Every entry in this file is a machine-learned estimate of what the listed functional would return, not a calculated or measured result. Some random noise has been added.

For reference, the surrogate r2SCAN interface segregation energy (referenced to the dopant inside the semiconductor, negative if the best interface site attracts it) for a single Ta interstitial at the junction of NiGe and SiGe(001) (remark: an idealized interface) is about -2.3 eV.
For the best-site segregation energy (interface minus semiconductor interior) of the PdSi (MnP type)/Ge(001) interface with a single Ti interstitial (remark: an idealized interface), surrogate r2SCAN yields -2.8 eV.
For baddeleyite-type HfO2(-111) coated with TiAl(101), with a sheet density of 6.9e14 Cl atoms per cm² at the boundary (remark: not checked against measurements), the relaxed separation work at the surrogate r2SCAN level of theory is about 0.24 J/m².
The short answer is that the surrogate HSE06 vacancy-dopant cluster binding energy (amount by which the neutral cluster lies below all its isolated neutral parts) for the CGaV complex in silicon is 1.71 eV.
Checked the surrogate HSE06 interstitial detachment energy (cost of moving the added interstitial far from the cluster, all species neutral) for one S atom in an interstitial position bound to the InV complex in Si and got about 4.76 eV.
Within the surrogate r2SCAN approximation, the dopant segregation energy (positive if the dopant prefers the semiconductor interior to every interface site) for an interstitial Pt atom at the interface of Ti3Cu4 on Ge(001) (remark: an idealized interface) takes the value -3.3 eV.
